orthorhombic Be2GaN5Si2 (C2221) was studied in ML-r2SCAN meta-GGA, where its formation energy from the elements equals -1.20 eV/atom.
amorphous yttrium zirconium aluminum oxynitride (Y0.48Zr0.39Al0.13O1.254N0.294) was studied in ML-r2SCAN meta-GGA (remark: a learned potential made the glass), where its ε(0) equals 20.8.